Output of a DFT surrogate for known or invented materials (not first-principles results)

## MgTiCo4 (space group F-43m), (111) surface
ML-r2SCAN results
surface energy: 2.14 J/m2

## Cs2KAl3F12 (space group R-3m)
ML-r2SCAN results
bulk modulus: 46.4 GPa

## Na2AgAs (space group C2/c)
ML-r2SCAN results
mean lattice thermal conductivity with one isotope of each element at 300 K by the Boltzmann equation in r2SCAN: 1.33 W/(m K)

## magnesium ditelluride (space group Pnnm)
ML-r2SCAN results
electronic permittivity by r2SCAN: 8.6

## Y₆Sc₃Nb₂VSi₈(0001) surface (space group R-3m)
ML-r2SCAN results
work function: 2.89 eV

## Mg4Fe9Cu2Be3V10 (space group Pmmm)
ML-r²SCAN+rVV10 results
shear modulus: 66 GPa

## As₃O₇ (space group P2₁/m)
ML-r²SCAN+U+rVV10 results
estimated band gap: 2.81 eV

## Zr₇WB₁₆ (space group R-3m)
ML-r2SCAN results
formation energy: -0.94 eV/atom

## SrSe₂(0 0 1) surface (space group P2₁/c), from the bulk band edges
ML-r2SCAN results
ionization potential: 4.42 eV

## In₃AsS₂(0 1 1) surface (space group Immm)
ML-RPBE results
adsorption energy of OH by RPBE: 0.17 eV

## Al-Y-O-N glass (cation ratio Al:Y = 81:19, N/(N+O) = 0.28)
ML-r2SCAN results
remark: a learned potential made the glass
static dielectric constant: 11.2

## Ni₃MoO₆ (space group R-3)
ML-HSE06, on the structure from r²SCAN+U results
electronic permittivity: 5.77